| Formula | Symmetry | Theory | Electron mass (in the ab plane) [m_e] |
|---|---|---|---|
| BaTiF6 | R-3m | ML-r²SCAN | 13.6 |
| ordered Cs₂Se₀.₅S₀.₅ | P4/mmm | ML-r²SCAN+rVV10 | 0.38 |
| Tl₃Ni₂Br₂F₅ | I4/mmm | ML-r²SCAN+U+rVV10 | 1.09 |
| HgNiAlO₆ | P312 | ML-r²SCAN+U | 2.18 |
| AgZnAsO₄ | I-4 | ML-r²SCAN | 0.38 |
| TiMnGa2O6 | R3 | ML-r²SCAN+U | 4.8 |
| SnZnMnF6 | P312 | ML-r²SCAN+U | 0.62 |
| CaMg₂S₃ | P-3m1 | ML-r²SCAN+rVV10 | 0.45 |
| RbGaO2 | I4/mcm | ML-r²SCAN+rVV10 | 0.39 |
| Sr₂H₂O | P-3m1 | ML-r²SCAN | 0.69 |
| RbNaBeH₄ | P6₃ | ML-r²SCAN | 1.05 |
| MgB₂SnO₆ | R3 | ML-r²SCAN+U | 0.54 |